Estimated by a model fitted to DFT

{"compound": "Fm3̄m Co₂MnGa(111)/I4/mmm MoSi₂(110) interface", "method": "estimated r2SCAN+rVV10", "ideal work of separation [J m⁻²]": 4.25}
{"compound": "Pb(111)/ZnGa₂O₄(001) (spinel type)", "method": "estimated r2SCAN+rVV10", "remark": "this method failed a lab check: a work of adhesion's change between two substrates", "ideal work of separation [J m⁻²]": 0.83}
{"compound": "Pm-3m VTc(111) on Fd-3m LaNi2(111)", "method": "estimated r2SCAN+rVV10", "ideal work of separation [J m⁻²]": 3.16}
{"compound": "P3₁12 V₆C₅(0001)/Fm3̄m LaMg₃(111) interface", "method": "estimated r2SCAN+rVV10", "ideal work of separation [J m⁻²]": 3.31}
{"compound": "Im3̄m Fe(100)/Pnma Ir₂Si(001) interface", "method": "estimated r2SCAN+rVV10", "ideal work of separation [J m⁻²]": 3.78}
{"compound": "R3̄m Sb(0001)/Im3̄m Li(110) interface", "method": "estimated r2SCAN+rVV10", "ideal work of separation [J m⁻²]": 1.06}
{"compound": "I4/mmm TaNi₂(001)/P3₁21 IrGe₄(101̄0) interface", "method": "estimated r2SCAN+rVV10", "ideal work of separation [J m⁻²]": 3.25}
{"compound": "I4/mmm Bi₂O₂Se(112)/C2/m Ca₃V₂O₈(201) interface", "method": "estimated r2SCAN+rVV10", "ideal work of separation [J m⁻²]": 0.56}
{"compound": "Al₃Sc(111)/Al-terminated Ti₃AlC₂(0001) (312 MAX type)", "method": "estimated r2SCAN+rVV10", "remark": "this method has passed no lab check, and failed one on pairs that react", "ideal work of separation [J m⁻²]": 2.39}
{"compound": "Pnma PtSi(101)/Cmcm SrSn(010) interface", "method": "estimated r2SCAN+rVV10", "ideal work of separation [J m⁻²]": 1.6}
{"compound": "C2/c ZnSiO₃(100)/R3̄m B₆O(0001) interface", "method": "estimated r2SCAN+rVV10", "ideal work of separation [J m⁻²]": 2.33}
{"compound": "I4₁/amd MoB(001)/P6/mmm LaGa₂(0001) interface", "method": "estimated r2SCAN+rVV10", "ideal work of separation [J m⁻²]": 2.89}
{"compound": "R3̄c LaAlO₃(101̄4)/Ia3̄ Dy₂O₃(110) interface", "method": "estimated r2SCAN+rVV10", "ideal work of separation [J m⁻²]": 2.07}
{"compound": "P6₃/mmc Hf₂S(101̄2)/F4̄3m Li₂AgSb(100) interface", "method": "estimated r2SCAN+rVV10", "remark": "this method failed a lab check: work of separation", "ideal work of separation [J m⁻²]": 2.19}
{"compound": "I4₁/amd YSi₂(103)/I4/mmm MoSi₂(110) interface", "method": "estimated r2SCAN+rVV10", "ideal work of separation [J m⁻²]": 2.21}
{"compound": "Pnnm RuSb₂(010)/P3̄m1 Ba₅Nb₄O₁₅(0001) interface", "method": "estimated r2SCAN+rVV10", "ideal work of separation [J m⁻²]": 0.39}